| formula | space group | system | functional | result |
|---|---|---|---|---|
| Mo3AlN | Cmcm | (130) surface | an ML model of the study of adsorption in HSE06+D4 (starting from r2SCAN's structures) | adsorption energy ΔE_H calculated with HSE06+D4 -1.03 eV |
| BaCuSi | P21/c | (100) surface | ML-RPBE | ΔE_ads(CO) at the RPBE level -0.85 eV |
| CrTiVTe4 | #8 | (20-1) surface plane | ML-RPBE | DFT (RPBE) adsorption energy for H* 0.46 eV |
| Ca2GaAl7 | #99 | (001) surface plane | ML-r2SCAN meta-GGA | energy of fluorine adsorption with the regularized-restored SCAN (r²SCAN) functional -2.28 eV |